Estimated by a model fitted to DFT

Si, H_i–O_Si pair; ML-DFT-HSE06; binding energy (positive if they attract) (Fermi level at mid-gap): 2.09 eV
rhombohedral LaAlO3 (#167), diffusion of interstitial nitrogen, q = +3; ML-DFT-r2SCAN; migration barrier: 1.02 eV
monoclinic ZrO2 (P21/c), C on Zr's site next to Ti on Zr's site; ML-estimated DFT-HSE06 (remark: shallow levels aren't counted); transition level above valence band (+2/+1): 0.52 eV
monoclinic HfO2, Fe_i–Si_O pair; ML-predicted DFT-HSE06 (remark: shallow levels aren't counted); transition level above valence band (+8/+6): 1.44 eV
ZnO, N_O–C_O pair; ML-predicted DFT-HSE06; binding energy (positive if they attract) (C_O(+2) + N_O(+1) → C_O–N_O(+3)): 3.56 eV
3C-SiC (#216), carbon-vacancy-assisted migration of carbon-site scandium, q = +3; ML-estimated DFT-r2SCAN; migration barrier: 4.49 eV
Mo (Im-3m), Nb migration by the vacancy mechanism, bcc, on Mo's site, paired with a vacancy of Mo; ML-estimated DFT-r2SCAN; migration barrier: 1.49 eV
MgO, H_i–Be_Mg pair; estimated DFT-HSE06; binding energy (positive if they attract) (Be_Mg(0) + H_i(-1) → Be_Mg–H_i(-1)): 1.57 eV
orthorhombic NiSi (#62), silicon-vacancy-assisted migration of silicon-site carbon; ML-DFT-r2SCAN; migration barrier: 1.24 eV
ordered ferroelectric Hf0.5Zr0.5O2 (#7), diffusion of interstitial argon, q = 0; estimated DFT-r2SCAN; migration barrier: 1.57 eV
θ-Al2O3, La_Al–Ag_Al pair; ML-predicted DFT-HSE06; binding energy (positive if they attract) (Ag_Al(0) + La_Al(+1) → Ag_Al–La_Al(+1)): 0.72 eV
InP, Mg_In–Ga_In pair; ML-predicted DFT-HSE06; binding energy (positive if they attract) (Fermi level at the valence band's top): -0.01 eV
hexagonal La2O3 (#164), C_La–B_La pair; ML-estimated DFT-HSE06 (remark: shallow levels aren't counted); transition level above valence band (+1/-1): 3.9 eV
GaAs, Vac_As–Se_As pair; estimated DFT-HSE06; binding energy (positive if they attract) (between neutral defects): 1.3 eV
BN (#216), O_N–I_N pair; surrogate DFT-HSE06; binding energy (positive if they attract) (I_N(0) + O_N(+1) → I_N–O_N(+1)): 1.55 eV
GaN, F_i–Hf_Ga pair; ML-predicted DFT-HSE06 (remark: shallow levels aren't counted); transition level above valence band (+2/+1): 0.21 eV
bixbyite In2O3 (Ia-3), F on O's site next to interstitial Cu; ML-predicted DFT-HSE06; binding energy (positive if they attract) (F_O(+1) + Cu_i(+2) → F_O–Cu_i(+3)): -0.7 eV
zircon-type HfSiO4 (#141), oxygen-vacancy-assisted migration of oxygen-site iodine, q = +3; ML-estimated DFT-HSE06; migration barrier: 3.38 eV
AlN, diffusion of interstitial ruthenium, q = +3; surrogate DFT-HSE06; migration barrier: 2.63 eV
quartz-type GeO2, As_O–Al_Ge pair; ML-DFT-HSE06; binding energy (positive if they attract) (Al_Ge(0) + As_O(+2) → Al_Ge–As_O(+2)): 3.4 eV
c-BAs, N_i–As_B pair; ML-predicted DFT-HSE06 (remark: shallow levels aren't counted); transition level above valence band (0/-1): 1.65 eV
monoclinic Ga2O3, Ti_Ga–P_O pair; ML-predicted DFT-HSE06 (remark: shallow levels aren't counted); transition level above valence band (0/-1): 4.13 eV
beta-Si3N4 (#176), Sn_Si–C_N pair; ML-estimated DFT-HSE06; binding energy (positive if they attract) (C_N(0) + Sn_Si(0) → C_N–Sn_Si(0)): 0.16 eV
ZnS (F-43m), Co migration by the interstitial mechanism, zinc-blende, charge 0; estimated DFT-r2SCAN; migration barrier: 0.45 eV
zircon-type ZrSiO4, Mn_Zr–Al_Si pair; ML-predicted DFT-HSE06; binding energy (positive if they attract) (Al_Si(-1) + Mn_Zr(-1) → Al_Si–Mn_Zr(-2)): -0.14 eV
bulk 2H-MoS2 (#194), diffusion of interstitial tungsten, q = +4; estimated DFT-r2SCAN; migration barrier: 1.6 eV
sinoite (Si2N2O), Si_i–Co_i pair; ML-estimated DFT-HSE06; binding energy (positive if they attract) (Co_i(+1) + Si_i(+2) → Co_i–Si_i(+3)): -1.4 eV
InGaZnO4 (P2/m), Ge on Ga's site next to a vacancy of Zn, an ordered alloy; estimated DFT-HSE06; binding energy (positive if they attract) (between neutral defects): 2.33 eV
cubic Sc2O3 (Ia-3), N on O's site next to interstitial K; ML-predicted DFT-HSE06; binding energy (positive if they attract) (Fermi level at mid-gap): 0.47 eV
Ge, O_Ge–B_Ge pair; ML-DFT-HSE06 (remark: shallow levels aren't counted); transition level above valence band (+1/0): 0.38 eV
tetragonal SrTiO3 (I4/mcm), Sc on Ti's site next to Zr on Ti's site; surrogate DFT-HSE06; binding energy (positive if they attract) (Sc_Ti(-1) + Zr_Ti(0) → Sc_Ti–Zr_Ti(-1)): -0.18 eV
α-quartz SiO2 (P3221), Ca on Si's site next to Zr on Si's site; estimated DFT-HSE06; binding energy (positive if they attract) (Ca_Si(+1) + Zr_Si(0) → Ca_Si–Zr_Si(+1)): 0.68 eV